Learned estimates of DFT results for materials that may not exist (not simulated directly).

We ran ML-r2SCAN meta-GGA on YbInPb (space group P6₃/mmc) and found that its crystallographic density Dx is 9.8 g/cc.

When La₂V₄O₁₃ (space group C222₁) is calculated with ML-r2SCAN meta-GGA, the crystallographic density Dx is 3.77 g/cc.

We ran ML-r2SCAN meta-GGA on PrPd3Al2 (space group P-62m) and found that its crystallographic density Dx is 7.80 g/cc.

When BPd₆Ir (space group P4/mmm) is calculated with ML-r2SCAN meta-GGA, the crystallographic density Dx is 12.6 g/cc.

When La₂NbGa₃Ru (space group P6/mmm) is calculated with ML-r2SCAN meta-GGA, the crystallographic density Dx is 7.62 g/cc.

When La₅Fe₂O₁₂ (space group C2/m) is calculated with ML-r2SCAN meta-GGA, the crystallographic density Dx is 6.06 g/cc.

We ran ML-HSEsol on RbCd26Se26F (space group I4mm) and found that its crystallographic density Dx is 5.66 g/cc.

When ZnY₂O₄ (space group Imma) is calculated with ML-r2SCAN meta-GGA, the crystallographic density Dx is 5.28 g/cc.